These calculated values have been blurred a little, so none is exact.

For a system consisting of I4/mcm AgAuF4(112) on I41/amd BaCu2O2(112), the approximate r2SCAN+rVV10 with HSE06 band edges barrier height for holes going from AgAuF$_4$ to BaCu$_2$O$_2$ is about -0.6 eV.
[approximate hybrid DFT (HSE06)] The association energy (E$_F$ at midgap, > 0 is attractive) for a chlorine–hydrogen defect pair (Cl$_\text{Te}$–H$_\text{i}$) in zincblende CdTe (#216) is 0.0 eV.
For the SnS$_2$/W$_{0.75}$Mo$_{0.25}$Te$_2$ vdW heterojunction (remark: unreliable, as it has next to no gap), approximate r2SCAN+rVV10 with HSE06 band edges gives the barrier height for electrons going from Mo$_{0.25}$W$_{0.75}$Te$_2$ to SnS$_2$ as -1.26 eV.
We report the approximate r2SCAN with hybrid band edges hole barrier height for the Sc$_{0.8}$Hf$_{0.2}$O$_{1.37}$N$_{0.15}$–GaN interface (remark: a learned potential made the glass) as about 0.1 eV.
Within the approximate DFT (r2SCAN) approximation, the interfacial segregation energy relative to bulk In$_{0.25}$Ga$_{0.75}$N for In$_{0.25}$Ga$_{0.75}$N on (0001) GaN with Se substitution for N at the interface (0.95·10¹⁴ at./cm²) takes the value about -0.30 eV.
The approximate r2SCAN+rVV10 with HSE06 band edges result for the barrier height for holes going from PtTe$_2$ to SrFI of the SrFI/PtTe$_2$ vdW heterojunction (remark: this method failed a lab check: barrier for holes) is about 2.99 eV.
With exchange and correlation described by approximate HSE06 + spin-orbit coupling, the barrier height for holes going from Hg$_{0.125}$Zn$_{0.875}$S$_{0.6875}$Te$_{0.3125}$ to In$_{0.625}$Ga$_{0.375}$P for the interface of Hg$_{0.125}$Zn$_{0.875}$S$_{0.6875}$Te$_{0.3125}$ with Ga$_{0.375}$In$_{0.625}$P on a (110) Ge substrate is about -0.1 eV.
For the Zr$_{0.8}$Sm$_{0.2}$O$_{1.38}$N$_{0.35}$–4H-SiC interface (remark: a learned potential made the glass; this method failed a lab check: barrier for electrons; 4f levels left out), the approximate r2SCAN with hybrid band edges electron barrier height is about -0.19 eV.
In the approximate r2SCAN+rVV10 with HSE06 band edges description of the ZrSeS/PtTeS vdW heterojunction (remark: this method failed a lab check: barrier for holes), the barrier height for holes going from PtTeS to ZrSeS is about 0.22 eV.
For Ga migration by the interstitial mechanism in Al2O3 (C2/m, θ-phase, charge +1), the migration barrier ΔE$_m$ in all three dimensions (upper limit) expected from approximate DFT (r2SCAN) is about 2.47 eV.
The predicted shift in band alignment of AlAs with respect to GaAs for P in place of As at the interface of AlAs on GaAs(001) (1.56×10¹⁴ per cm²), using approximate hybrid DFT (HSE06), is 0.01 eV.
The approximate hybrid DFT (HSE06) data give the impurity energy in bulk Si$_{0.75}$Ge$_{0.25}$ relative to bulk silicon for Sb_Ge or Sb_Si at the Si$_{0.75}$Ge$_{0.25}$/Si(110) interface (1.19·10¹⁴ at./cm²) (remark: the alloy is an ordered stand-in) as about 0.06 eV.
Approximate r2SCAN (Ansatz, on VASP's structure) puts the ΔSBH for electrons for B_Si at the a-Ti$_{0.50}$Si$_{0.50}$/Si contact (sample 23, plane 1, site 1, neighbours: 1 Ti, 4 Si) at 0.1 eV.
In the approximate r2SCAN with HSE06 band edges description of RhPb on BP(001) (remark: this method failed its lab check), the n-type SBH is about 1.4 eV.
For a system consisting of crystalline MoSc/ZrO$_2$ (remark: a learned potential made the glass), the approximate DFT (r2SCAN) work of separation with slabs frozen at the interface geometry is 4.55 J m⁻².
